Estimated by a model fitted to DFT

ML-predicted HSE06 gives the F_i–Ni_i complex in silicon a pairing energy for p-type limit, E_F = E_v (isolated defects minus complex) of 0.21 eV.
estimated HSE06 gives the Re_Hf–K_i complex in monoclinic hafnium oxide (space group No. 14) a pairing energy for Re_Hf⁻² + K_i⁰ -> (Re_Hf-K_i)⁻² (isolated defects minus complex) of 1.24 eV.
ML-estimated HSE06 predicts that the Au_Si–Ni_Si complex in 3C-silicon carbide (space group No. 216) has a pairing energy for Au_Si⁻¹ + Ni_Si⁻¹ -> (Au_Si-Ni_Si)⁻² (isolated defects minus complex) of 0.08 eV.
estimated HSE06 gives the As_N–Te_N complex in gallium nitride a pairing energy for As_N⁰ + Te_N⁺¹ -> (As_N-Te_N)⁺¹ (isolated defects minus complex) of 0.07 eV.